Machine-learning estimates, not calculations

wurtzite GaN, Nb in place of one Ga atom paired with a N_i interstitial / surrogate HSE06 / binding energy associated with Nb_Ga(0) + N_i(-1) → Nb_Ga–N_i(-1): 1.52 eV
4H-SiC, N_Si substitutional defect immediately neighbouring a single Al atom replacing Si / ML-estimated HSE06 / Fermi-level-dependent binding energy at the conduction band's bottom: -0.11 eV
cubic CeO2, Be_Ce-P_O complex / ML-estimated HSE06 / pair binding energy (Be_Ce(-2) + P_O(-1) → Be_Ce–P_O(-3)): 1.17 eV
bulk 2H-WS2, nearest-neighbor pair of a Mo_W substitution and iodine in place of one sulfur atom / estimated HSE06 / binding energy of the complex formed via I_S(+1) + Mo_W(0) → I_S–Mo_W(+1): -0.06 eV
quartz-type GeO2, complex of iron replacing a germanium atom and a tantalum atom occupying a germanium site / ML-estimated HSE06 / reaction energy gain for Fe_Ge(0) + Ta_Ge(+1) → Fe_Ge–Ta_Ge(+1): 0.33 eV
monoclinic ZrO2, nearest-neighbor pair of a C interstitial and a Ga atom occupying a Zr site / ML-HSE06 / energy lowering upon pairing, Ga_Zr(-1) + C_i(+4) → Ga_Zr–C_i(+3): 2.11 eV
germanium, In substituting for Ge with Zn substituting for Ge as its nearest neighbour / ML-predicted HSE06 / binding energy (attraction positive) for In_Ge(-1) + Zn_Ge(-2) + h⁺ → In_Ge–Zn_Ge(-2): -0.27 eV
α-quartz SiO2 (P3221), C on O's site next to Sc on Si's site / ML-estimated HSE06 / binding energy of the complex formed via C_O(+2) + Sc_Si(+1) → C_O–Sc_Si(+3): 5.68 eV
sapphire (Al2O3), first-neighbour pair formed by substitutional Br on the O site and La substituting for Al / ML-HSE06 / energy released by the reaction Br_O(+1) + La_Al(+1) → Br_O–La_Al(+2): 0.55 eV
rock-salt MgO, copper atom at an interstitial site beside substitutional fluorine on the oxygen sublattice / ML-HSE06 / complex binding energy for total charge +3: -0.86 eV
CaF2 (Fm-3m), K on Ca's site next to Se on F's site / ML-estimated HSE06 / reaction energy gain for K_Ca(0) + Se_F(+3) → K_Ca–Se_F(+3): 1.81 eV
zinc-blende ZnSe, nearest-neighbour configuration of the Mg_Zn substitutional defect and the O_i defect / ML-HSE06 / binding energy (positive if they attract) (between neutral defects): 0.29 eV
β-Ga2O3, Se_O-Be_i complex / ML-HSE06 / binding energy for all-neutral constituents: 0.19 eV
rutile TiO2 (P42/mnm), nearest-neighbor pair of a Cr interstitial and a vacant O site / ML-predicted HSE06 / binding energy (positive if they attract) (v_O(+1) + Cr_i(0) → v_O–Cr_i(+1)): 0.62 eV
zinc-blende SiGe (F-43m), As_Si-Sc_Ge complex, an ordered alloy / ML-predicted HSE06 / binding energy for E_F pinned at the valence band's top: 0.8 eV
HfZrO4 (Pc), substitutional Ge on the Zr sublattice paired with Y at a Zr site, an ordered alloy / ML-HSE06 / binding energy for E_F pinned at mid-gap: 0.19 eV
C-type Y2O3, Sc at an Y site beside Ge at an Y site / ML-predicted HSE06 / energy lowering upon pairing, Ge_Y(-2) + Sc_Y(0) → Ge_Y–Sc_Y(-2): 0.13 eV
diamond cubic Si (Fd-3m), vacancy of Si next to interstitial Mn / surrogate HSE06 / pair binding energy (v_Si(-1) + Mn_i(+1) → v_Si–Mn_i(0)): 2.86 eV
zinc-blende InP (F-43m), P on In's site next to interstitial Co / ML-predicted HSE06 / binding energy (positive if they attract) (P_In(+2) + Co_i(+1) → P_In–Co_i(+3)): -0.59 eV
cubic BAs, empty B lattice site directly beside Cu occupying one B site / surrogate HSE06 / binding energy (positive if they attract) (Cu_B(0) + v_B(0) → Cu_B–v_B(0)): 1.16 eV
hafnon, HfSiO4, scandium at a hafnium site beside barium on the silicon site / surrogate HSE06 / defect-pair binding energy for Ba_Si(+2) + Sc_Hf(-1) → Ba_Si–Sc_Hf(+1): 1.22 eV
monoclinic HfO2, Ni_Hf substitution paired with tantalum at a hafnium site / ML-predicted HSE06 / reaction energy gain for Ni_Hf(-2) + Ta_Hf(0) → Ni_Hf–Ta_Hf(-2): 0.33 eV
InGaZnO4 (P2/m), Cd on Zn's site next to Mg on In's site, an ordered alloy / ML-estimated HSE06 / binding energy, neutral complex from neutral partners: 0.16 eV
zinc-blende AlAs (F-43m), nearest-neighbour configuration of F occupying one As site and one Ta atom in place of a host Al atom / estimated HSE06 / binding energy (attraction positive) for F_As(0) + Ta_Al(+1) → F_As–Ta_Al(+1): 1.01 eV